Estimates, from a fitted model

Each compound, then its ML-estimated formation enthalpy [eV per atom]
BaSiSe<sub>3</sub>, -1.40
Cs6PdS3O14, -1.85
Ba<sub>5</sub>Gd<sub>8</sub>Cd<sub>4</sub>O<sub>21</sub>, -3.08
CeC<sub>6</sub>, -0.13
KCdI<sub>3</sub>, -1.10
Mg<sub>4</sub>GeH<sub>16</sub>Br<sub>4</sub>O<sub>12</sub>, -1.53
TmMn<sub>2</sub>, -0.14
MgAg<sub>2</sub>SnSe<sub>4</sub>, -0.56
CsSm<sub>3</sub>F<sub>10</sub> (No. 225), -4.22
AgF<sub>4</sub>Y, -3.32
NH<sub>4</sub>Cr(SeO<sub>4</sub>)<sub>2</sub>, -1.04
Eu<sub>2</sub>CdSeO<sub>7</sub>, -2.26
Sn<sub>8</sub>Te<sub>3</sub>, -0.18
BaPtF<sub>6</sub> (barium hexafluoridoplatinate(IV)), -2.61
Sr5TaN5, -1.08
Na<sub>5</sub>TlTe<sub>4</sub>, -0.79
Ag<sub>7</sub>SbSe<sub>6</sub>, -0.17
LiGa<sub>3</sub>S<sub>5</sub>, -1.08
K<sub>2</sub>Na<sub>2</sub>Sb<sub>2</sub>PtF<sub>18</sub>, -2.47
NaYb<sub>2</sub>F<sub>7</sub>, -4.00
Cu3Hf2, -0.15
DyTlF<sub>4</sub> (No. 174), -3.45
K<sub>4</sub>BaCu<sub>2</sub>I<sub>2</sub>Br<sub>8</sub>, -1.54
Al<sub>2</sub>F<sub>5</sub>, -3.72